Task: estimate the ML-r2SCAN result for Na3CdSiSbO7 (110) [I-4, No. 82] (from the bulk band edges).
Answer: VBM depth below vacuum 5.60 eV

Q: What does ML-r2SCAN give for the interface between TaSi2 and Ge (110)?
A: The interfacial energy per unit area (γ_int) is 1.51 J/m².

Task: estimate the ML-DD-RSH-CAM result for P_N in MgGa2SiN4 [I-42m, No. 121] (remark: further charges may be stable).
Answer: (+/0) CTL above the VBM 1.30 eV

Q: What does ML-r2SCAN+rVV10 give for Ca3GeSe2S2 [P3_1, No. 144]?
A: The effective mass of electrons is 0.37 m_e.